Compound  Symmetry  Theory  Largest longitudinal g [mV m/N]
AgCoGeF<sub>6</sub>  No. 1  ML-r2SCAN  215
Pa<sub>2</sub>Cu<sub>3</sub>Tl<sub>3</sub>S<sub>8</sub>  No. 5  ML-r2SCAN+rVV10 and r2SCAN  44
TaCa<sub>2</sub>N<sub>3</sub>  No. 36  ML-r2SCAN  205
ErPSn  No. 216  ML-r2SCAN  18
Ga<sub>2</sub>As<sub>2</sub>PtS<sub>9</sub>  No. 5  ML-r2SCAN+rVV10 and r2SCAN  52
Ni<sub>3</sub>MgTe<sub>4</sub>  No. 217  ML-r2SCAN+rVV10 and r2SCAN  33
Ga<sub>2</sub>MnTeS<sub>3</sub>  No. 1  ML-r2SCAN and HSE06  45
GaYAg<sub>2</sub>S<sub>4</sub>  No. 82  ML-r2SCAN+rVV10 and r2SCAN  120
Na3NbTe4  P-43m  ML-r2SCAN+rVV10 and r2SCAN  253
V<sub>2</sub>GaCu<sub>2</sub>SiBiF<sub>14</sub>  No. 1  ML-r2SCAN+U and HSE06  208
Yb<sub>6</sub>Mg<sub>4</sub>O<sub>13</sub>  No. 45  ML-r2SCAN  17
MgSrTe2  Amm2  ML-r2SCAN+rVV10 and r2SCAN  126
ordered InSe<sub>0.75</sub>Te<sub>0.25</sub>  No. 186  ML-r2SCAN+rVV10 and r2SCAN  5
Mn3As7O13I  F-43c  ML-r2SCAN+U and HSE06  71
PbNiBe<sub>4</sub>MnSO<sub>11</sub>  No. 1  ML-r2SCAN+U and HSE06  50
Sr3CaSc4O10  Ima2  ML-r2SCAN  30
MgZn2Fe2S5  Pm  ML-r2SCAN and PBEsol+U  37
Nb<sub>2</sub>FeLiO<sub>7</sub>  No. 4  ML-r2SCAN+U and HSE06  39
CuBa2TeO6  P1  ML-r2SCAN+U and HSE06  84
K<sub>2</sub>S<sub>5</sub> (dipotassium pentasulfide)  No. 9  ML-r2SCAN+rVV10 and r2SCAN  203
GaAlMg<sub>2</sub>Li<sub>2</sub>O<sub>6</sub>  No. 26  ML-r2SCAN  57
Al2HgTe2Se2O4  Cc  ML-r2SCAN  175
ordered Mg<sub>0.5</sub>Cd<sub>0.5</sub>S  No. 38  ML-r2SCAN+rVV10 and r2SCAN  113
Y<sub>11</sub>Tm<sub>5</sub>O<sub>24</sub>  No. 1  ML-r2SCAN  3